ML estimates (not simulated directly).

formula	space group	case	theory	result
gallium(III) sulfide	#185	-	ML-TASK	predicted band gap Eg 3.1 eV
HfPb4O5	#87	(121) surface, from the bulk band edges	ML-HSE06 hybrid DFT	ionization potential 4.5 eV